Machine-learning estimates, not calculations

* InGaZnO4 in P2/m, La_In-Ta_In complex, an ordered alloy: ML-HSE06 binding energy (positive if they attract) (Fermi level at mid-gap) 0.19 eV
* baddeleyite-type HfO2, vacancy of Hf next to interstitial Cu: surrogate HSE06 (remark: shallow levels aren't counted) thermodynamic -2/-3 level above the valence band 3.59 eV
* diamond cubic Si in Fd-3m, Al_Si-Be_Si complex: ML-HSE06 (remark: shallow levels aren't counted) transition level for -1/-2 relative to the VBM 0.48 eV
* bixbyite In2O3 in Ia-3, complex of a H atom at an interstitial site and a H interstitial: estimated HSE06 binding energy (positive if they attract) (H_i(+1) + H_i(+1) → H_i–H_i(+2)) -0.28 eV
* HfZrO4 in Pc, Ga-on-Zr substitution adjacent to Si occupying one Hf site, an ordered alloy: ML-estimated HSE06 (remark: shallow levels aren't counted) charge transition level (+2/+1) below the conduction band minimum 5.03 eV
* rhombohedral LaAlO3, F interstitial paired with interstitial Li: ML-predicted HSE06 binding energy for F_i(+1) + Li_i(+1) → F_i–Li_i(+2) 0.27 eV
* rutile GeO2, substitutional Li on the Ge site paired with Ge at a site normally held by O at nearest-neighbour distance: estimated HSE06 (remark: shallow levels aren't counted) ε(0/-1) referenced to the valence band edge 2.62 eV
* hexagonal La2O3, W on La's site next to interstitial Li: ML-predicted HSE06 binding energy evaluated at the conduction band's bottom 0.89 eV
* β-Ga2O3, Ta_Ga-Li_i pair: ML-predicted HSE06 complex binding energy with E_F at the conduction band's bottom 0.12 eV
* wurtzite GaN in P63mc, La_Ga substitution beside Fe substituting for Ga: estimated HSE06 binding energy for Fe_Ga(0) + La_Ga(0) → Fe_Ga–La_Ga(0) 0.13 eV
* α-Al2O3, nearest-neighbor pair of Se in place of one O atom and Li substituting for Al: estimated HSE06 binding energy of the 0 complex 2.81 eV
* AlAs in F-43m, W_Al with a neighbouring V_Al [0], zinc-blende: ML-predicted r2SCAN rate-limiting migration barrier 2.33 eV
* zinc-blende BAs, Ti_B substitution beside P in place of one B atom: surrogate HSE06 binding energy for E_F pinned at the conduction band's bottom 0.36 eV
* hafnon (HfSiO4), first-neighbour pair formed by Mg at a site normally held by Si and Be at a site normally held by Hf: ML-predicted HSE06 (remark: shallow levels aren't counted) ε(+1/0) above the valence band maximum 0.69 eV
* diamond-cubic Ge in Fd-3m, substitutional P on the Ge site directly beside substitutional Pt on the Ge site: ML-HSE06 (remark: shallow levels aren't counted) thermodynamic +1/0 level above the valence band 0.25 eV
* bulk 2H-MoS2, Te at a site normally held by S and a single H interstitial side by side: ML-predicted HSE06 binding energy (Fermi level at mid-gap) 0.09 eV
* ZnS, Pd on interstitial sites in charge state +2, zinc-blende: ML-predicted HSE06 migration barrier 0.72 eV
* β-Si3N4, aluminum at a silicon site next to zirconium in place of one silicon atom: surrogate HSE06 complex binding energy for total charge -2 -0.58 eV
* diamond, interstitial Be, q = 0: ML-HSE06 migration barrier 1.89 eV
* monoclinic ZrO2, nearest-neighbor pair of a Sn_Zr substitution and nitrogen on the oxygen site: ML-estimated HSE06 binding energy (positive if they attract) (Fermi level at the conduction band's bottom) -0.53 eV
* zinc-blende GaAs in F-43m, I on As's site next to interstitial Mn: ML-HSE06 binding energy (positive if they attract) (Fermi level at the valence band's top) -0.87 eV
* fluorite CaF2, Zr_int in charge state 0: ML-HSE06 energy barrier for diffusion (excluding formation) 1.28 eV
* 2H-WSe2 in P63/mmc, N at a site normally held by Se with Be on the W sublattice as its nearest neighbour: ML-estimated HSE06 reaction energy gain for Be_W(-1) + N_Se(0) → Be_W–N_Se(-1) 0.16 eV
* 3C-SiC in F-43m, Al on Si's site next to interstitial vanadium (V, which isn't a vacancy): ML-predicted HSE06 E$_{bind}$ (Al$_\text{Si}^{-}$ + vanadium$_\text{i}^{+}$ ⇌ (Al$_\text{Si}$-vanadium$_\text{i}$)$^{0}$, energy cost of separating the pair) 0.89 eV
* SrTiO3 in I4/mcm, Al in interstitial configuration, q = +3, tetragonal: ML-estimated HSE06 migration barrier 0.84 eV
* wurtzite ZnO in P63mc, F_O-Co_i pair: ML-estimated HSE06 binding energy of the complex formed via F_O(+1) + Co_i(+2) → F_O–Co_i(+3) -1.09 eV
* Cu2O in Pn-3m, Si atom occupying an O site beside Mo substituting for Cu: estimated HSE06 neutral binding energy 0.29 eV
* alpha-quartz SiO2, F on O's site next to P on O's site: estimated HSE06 binding energy (positive if they attract) (F_O(+1) + P_O(+1) → F_O–P_O(+2)) -0.31 eV
* zinc-blende InP in F-43m, Sr_In-Y_In complex: ML-estimated HSE06 binding energy (positive if they attract) (between neutral defects) -0.03 eV
* rutile SnO2 in P42/mnm, In on Sn's site next to interstitial Li: ML-predicted HSE06 charge-neutral pair binding energy 2.89 eV
* zinc-blende ZnSe in F-43m, first-neighbour pair formed by Ge at a site normally held by Zn and a single O atom replacing Se: surrogate HSE06 charge-neutral pair binding energy 0.68 eV
* zinc-blende GaP, O on P's site next to interstitial Na: ML-estimated HSE06 binding energy of the pair in charge state 0 1.05 eV